Machine-learning estimates, not calculations

AgAuF₄(101) grown on WSe₂(0001)
functional: ML-predicted r2SCAN+rVV10
work of separation: 0.2 J/m²

P-62m TaN(10-11) on Cmcm NaAlF4(010)
functional: ML-predicted r2SCAN+rVV10
remark: this method failed a lab check: work of separation
work of separation: 0.4 J/m²

TiB₂(101̄2) grown on Ti(101̄0)
functional: ML-predicted r2SCAN+rVV10
work of separation: 6.1 J/m²

MoB(001) grown on BaNiF₆(101̄0)
functional: ML-predicted r2SCAN+rVV10
remark: this method failed a lab check: work of separation
work of separation: 1.5 J/m²

Pm-3m NbRh3(100) on P63/mmc WS2(0001)
functional: ML-predicted r2SCAN+rVV10
remark: this method failed a lab check: work of separation
work of separation: 1.7 J/m²

KrF₂(101) grown on Cu₃NbS₄(100)
functional: ML-predicted r2SCAN+rVV10
work of separation: 0.7 J/m²

Zr₂Se(110) grown on Hf₃Ge₂(100)
functional: ML-predicted r2SCAN+rVV10
work of separation: 3.5 J/m²

FeRh(100) grown on KCl(110)
functional: ML-predicted r2SCAN+rVV10
remark: this method failed a lab check: work of separation
work of separation: 0.9 J/m²

I4/mmm NbPd3(101) on R-3m Ba2PCl(0001)
functional: ML-predicted r2SCAN+rVV10
remark: this method failed a lab check: work of separation
work of separation: 1 J/m²

Sr(001)/α-MoB-type MoB(110)
functional: ML-predicted r2SCAN+rVV10
remark: this method has passed no lab check, and failed one on pairs that react
work of separation: 1.9 J/m²

NiSi₂(111) grown on BaBr₂(100)
functional: ML-predicted r2SCAN+rVV10
remark: this method failed a lab check: work of separation
work of separation: 0.4 J/m²

Nb₃Ge(111) grown on SbI₃(0001)
functional: ML-predicted r2SCAN+rVV10
remark: this method failed a lab check: work of separation
work of separation: 1.6 J/m²